Rough figures, taken from calculations and perturbed at random

monoclinic hafnium dioxide (space group P2_1/c), lanthanum dopant on a hafnium site complexed with a tin dopant on a hafnium site (La_{Hf}–Sn_{Hf}) | approximate HSE06 | transition level above valence band (-1/-3) 4.24 eV
rutile germanium oxide, germanium-site vacancy complexed with a hydrogen interstitial (V_{Ge}–H_{i}) | approximate HSE06 (remark: v_Ge–H_i can rearrange into a lower defect; v_Ge(-4) may not be converged; v_Ge can rearrange into a lower defect) | binding energy (positive if they attract) (Fermi level at the conduction band's bottom) 3.8 eV